At the ML-r2SCAN meta-GGA level, the (100) surface plane of Hf3Se (space group #63) shows a work function of 3.78 eV.
According to ML-r2SCAN+rVV10 with HSE06 band edges, the matlockite-type lead fluorobromide (001)/half-Heusler ZrCoBi(110) heterojunction has a valence band offset of PbBrF with respect to ZrCoBi of -2.65 eV.
At the ML-r2SCAN meta-GGA level, amorphous Mo59Bi30Al11 oxide (remark: a learned potential made the glass) shows a static dielectric constant ε0 of 15.8.
At the ML-r2SCAN with HSE06's shift level, amorphous W0.55Sb0.42Te0.03 (remark: a learned potential made the glass; this method failed a lab check) shows an estimated Tauc optical gap of 1.85 eV.
According to ML-r2SCAN+rVV10, amorphous Te0.62Se0.2As0.18 (remark: a learned potential made the glass) has a mass per unit volume of 5.34 g/cm³.
At the ML-r2SCAN meta-GGA level, PdPtBi (space group C2/m) shows an estimated band gap of 0.00 eV.
At the ML-r2SCAN+rVV10 level, C4H16Cl6As2Sn (space group #12) shows a hole mass of 2.03 m₀.
According to ML-r2SCAN meta-GGA, Gd2Hf4IrRu2 (space group #35) has a shear modulus of 47.3 GPa.
At the ML-r2SCAN meta-GGA level, La2V4Mn3O2 (space group I4/mmm) shows an intraband plasma frequency of 2.30 eV.
At the ML-r2SCAN meta-GGA level, MnFeCo2Al3 (space group #107) shows an estimated band gap of 0.00 eV.
At the ML-r2SCAN meta-GGA level, IrSn2 on O-terminated diamond(110) shows an interface energy per unit area of 1.80 J m⁻².
At the ML-r2SCAN meta-GGA level, the (010) surface plane of Sr3TiSn7GeIr6Pb (space group #63) shows a work function of 3.45 eV.
According to ML-r2SCAN meta-GGA, the (132) surface plane of Ho2Pt3Ga5 (space group #36) has a surface energy of 1.32 J m⁻².
According to ML-RPBE, the (110) surface plane of Ti3AlGa3Ru4Rh3 (space group #5) has a ΔE_H (RPBE) of -0.56 eV.
At the ML-r2SCAN meta-GGA level, Pt2B (space group #62) shows an intrinsic resistivity at 300 K of 20.4 micro-ohm cm.
At the ML-r2SCAN meta-GGA level, ZrTaFe6C8 (space group #65) shows a bulk modulus of 230 GPa.
At the ML-r2SCAN meta-GGA level, LaRhAl4P2 (space group #123) shows a r2SCAN plasma frequency of 3.01 eV.
According to ML-HSE06 hybrid DFT, FrTcCl14 (space group #1) has an estimated band gap of 1.06 eV.
At the ML-r2SCAN+rVV10 with HSE06 band edges level, P63/mmc Re(10-11) on P-3m1 La2O2S(0001) (remark: this method failed a lab check) shows an Ec − EF at the interface of 1.13 eV.
According to ML-r2SCAN meta-GGA, Mg-Sn glass (30 at.% Sn, balance Mg) (remark: a learned potential made the glass; the modulus is about 15% above a fully relaxed glass's) has an E of 44.6 GPa.
At the ML-r2SCAN meta-GGA level, amorphous B0.68N0.32 (density 3.190 g/cm³) (remark: a learned potential made the glass) shows a static dielectric constant ε0 of 12.4.
At the ML-DD-RSH-CAM level, As vacancy in Ca5In2As6 (space group Pbam) (remark: further charges may be stable) shows an ε(0/+) − Ev of 0.50 eV.
At the ML-r2SCAN meta-GGA level, Sc5Ir6Ga (space group Immm) shows an intraband plasma frequency of 2.00 eV.
According to ML-r2SCAN meta-GGA, amorphous hafnium silicate covered by SiV (remark: a learned potential made the glass; this method failed a lab check) has a Φm,eff of 4.38 eV.